According to ML-r2SCAN+rVV10 shifted to the HSE06 gap, AlNO4 (Aem2, no. 39) has an Abbe number (νd) of 45.7.
At the ML-r2SCAN+rVV10 shifted to the HSE06 gap level, the strontium tin chloride Sr3SnCl8 (I4/mmm, no. 139) shows an Abbe number (νd) of 28.5.
At the ML-r2SCAN+U shifted to the HSE06 gap level, Mg3Al2Ga2Ni3O12 (P-1) shows an Abbe number (νd) of 47.0.
At the ML-r2SCAN+rVV10 shifted to the HSE06 gap level, RbInSnCl6 (P312) shows an Abbe number (νd) of 22.2.
At the ML-r2SCAN shifted to the HSE06 gap level, the cesium americium oxide Cs4AmO4 (C2/m, no. 12) shows an Abbe number (νd) of 12.9.
According to ML-r2SCAN shifted to the HSE06 gap, the yttrium aluminum tin sulfide Y6Al2SnS14 (P3, no. 143) has an Abbe number (νd) of 12.0.
At the ML-r2SCAN+rVV10 shifted to the HSE06 gap level, C22H17Rh (C2, no. 5) shows an Abbe number (νd) of 9.8.
According to ML-r2SCAN shifted to the HSE06 gap, GdIn12BiB6O18 (Pca21) has an Abbe number (νd) of 8.2.
According to ML-r2SCAN shifted to the HSE06 gap, KO9Se2V (P2_12_12_1, no. 19) has an Abbe number (νd) of 18.7.
According to ML-r2SCAN+rVV10 shifted to the HSE06 gap, C11H12O5N2 (P1, no. 1) has an Abbe number (νd) of 21.5.
According to ML-r2SCAN shifted to the HSE06 gap, CdCuH4O14Ta4 (C2/c, no. 15) has an Abbe number (νd) of 43.6.
According to ML-r2SCAN shifted to the HSE06 gap + spin-orbit coupling, Y4O3(GaO3)2 (P21/c) has an Abbe number (νd) of 42.2.
According to ML-r2SCAN+rVV10 shifted to the HSE06 gap, F2I3Na2Rb3 (I4/mmm, no. 139) has an Abbe number (νd) of 31.1.
According to ML-r2SCAN+rVV10 shifted to the HSE06 gap, TlCs6OF5 (P-1) has an Abbe number (νd) of 22.3.
At the ML-r2SCAN+rVV10 shifted to the HSE06 gap level, FH5NO4RhSn (Pnma, no. 62) shows an Abbe number (νd) of 26.0.
At the ML-r2SCAN+rVV10 shifted to the HSE06 gap level, C16H24MgBr2O8 (P-1, no. 2) shows an Abbe number (νd) of 29.2.
At the ML-r2SCAN shifted to the HSE06 gap level, the gadolinium zirconium oxide Gd2Zr2O7 (C2/m, no. 12) shows an Abbe number (νd) of 41.6.
According to ML-r2SCAN+rVV10 shifted to the HSE06 gap, KAg2Cl3 (P-3m1) has an Abbe number (νd) of 33.4.
According to ML-r2SCAN shifted to the HSE06 gap, KCaAmF6 (P4122) has an Abbe number (νd) of 99.
According to ML-r2SCAN+rVV10 shifted to the HSE06 gap, the sodium indium chloride Na5InCl8 (Cmmm, no. 65) has an Abbe number (νd) of 41.3.
According to ML-r2SCAN+U+rVV10 shifted to the HSE06 gap, CoH22O16P4Sc4Te10 (P-1, no. 2) has an Abbe number (νd) of 17.6.
According to ML-r2SCAN+U shifted to the HSE06 gap, AgF2MoO4P (C2, no. 5) has an Abbe number (νd) of 13.2.
According to ML-r2SCAN shifted to the HSE06 gap, Rb2KAlF6 (Fm-3m) has an Abbe number (νd) of 118.
According to ML-r2SCAN shifted to the HSE06 gap, CsMnO8Te2 (C2/m, no. 12) has an Abbe number (νd) of 24.9.